Estimates, from a fitted model

Columns: ML-estimated static dielectric constant; ML-estimated volume per atom [Å³/atom]; ML-estimated band gap [electron volts]; ML-estimated Debye temperature [K]; ML-estimated modulus of compression [GPa]
ordered Ca0.5Sr0.5AsLiO4 [#14]: 9.7, 12.76, 5.40, 436, 72
Ca2Ga4GeS9: 13.4, 21.8, 3.16, 296, 45.2
Eu1.99La0.01Mo3O12: 10.2, 14.77, 3.30, 325, 72
NdO6TaTe: 21.3, 14.22, 3.84, 334, 103
Sr3CeRu2O9: 23.1, 13.51, 0.87, 381, 137
SrSnBi2O6 [#148]: 32.3, 15.35, 2.75, 301, 86
Ba1.92Ce0.04Nd0.04MgSi1.4Ge0.6O7: 9.0, 15.01, 5.90, 418, 92
Ba6NdSn2TaO14: 19.8, 16.31, 4.06, 364, 112